According to ML-r2SCAN+rVV10 with HSE06 band edges, Fm-3m KCl(100) on P21/m TiS3(001) has a barrier height for holes going from KCl to TiS3 of -1.4 eV.
At the ML-r2SCAN+D4 level, the (11-20) surface of K2HfAt6 (R-3) shows an IP of 5.8 eV.
According to ML-r2SCAN, the (102) face of Y7BiV8O32 (I-4) has a surface energy γ of 0.9 J/m^2.
At the ML-r2SCAN level, the interface between crystalline Ag3Mo and a-HfO2, with 2 interfacial O atoms per nm² (remark: a learned potential made the glass) shows a work of adhesion W_ad for rigid separation of 2.0 J/m^2.
According to ML-QSGW, CaISb (F-43m) has a predicted band gap of 1.9 eV.
According to ML-r2SCAN+rVV10 with HSE06 band edges, N_Te in Sc2TeSe2 (Immm) (in the growth that favours it most) (remark: further charges may be stable) has a formation energy with the Fermi level at midgap of 2.3 eV.
According to ML-HSE06, O vacancy in K3IO5 (Cmcm) (remark: further charges may be stable) has an E(0/+1) - E_VBM of 1.4 eV.
At the ML-r2SCAN level, amorphous magnesium silicon scandium oxynitride (Si/(Mg+Si+Sc) = 0.35, Sc/(Mg+Si+Sc) = 0.2, N/(N+O) = 0.2) (remark: a learned potential made the glass) shows a per-atom formation energy of -2.7 eV per atom.
According to ML-r2SCAN, the (10-11) surface of Re4TcC3 (P-6m2) has a work function φ of 4.9 eV.
According to ML-r2SCAN+rVV10, BaH18C22NO4 (C222) has a predicted band gap of 1.5 eV.
According to ML-r2SCAN+rVV10, Va_Te^× in BiScTe2 (C2/c) (Te-rich) has an E_f of 2.2 eV.
According to ML-r2SCAN, Va_O^× in Ti2AgSn4O13 (Pm) (O-rich) has an E_f of 1.2 eV.
According to ML-r2SCAN, Y4ZnSi3 (Pmm2) has a modulus of rigidity of 60 GPa.
At the ML-r2SCAN level, the (01-15) face of Ca3Cu2Ga7 (R-3m) shows a work function φ of 3.6 eV.
At the ML-r2SCAN level, YCuIn5 (P4/mmm) shows a formation energy of -0.3 eV per atom.
At the ML-r2SCAN+rVV10 level, hexagonal WS2 (0001) deposited on TiSi2 (001) (Fddd) (remark: this method failed a lab check) shows a separation work of 0.7 J/m^2.